Within ML-r2SCAN, Sr2PtMn [P2_1/m, #11] is found to have a plasma frequency of 2.2 eV.